LiKPbO3 in C2/c by ML-r2SCAN shifted to the HSE06 gap => birefringence at 589 nm 0.122
tetragonal Ca5Y10Mg2Sn4 in #111 by ML-DFT-r2SCAN => highest plasma frequency 1.88 eV